## amorphous germanium-arsenic-sulfur (21 at.% Ge, 18 at.% As and 61 at.% S)
ML-r²SCAN+D3 results
remark: a learned potential made the glass
formation energy: -0.19 eV/atom

## amorphous Si<sub>18.1</sub>Ta<sub>10.3</sub>Sc<sub>3.9</sub>O<sub>67.7</sub>
ML-DFT (r2SCAN) results
remark: a learned potential made the glass
formation energy: -3.00 eV/atom